Values estimated by a neural network for possibly hypothetical materials (not first-principles results):

We ran ML-r2SCAN on rhombohedral Al2In6Ag6B4S21 (space group R-3m) and found that its centroid of the phonon DOS is 242 cm^-1.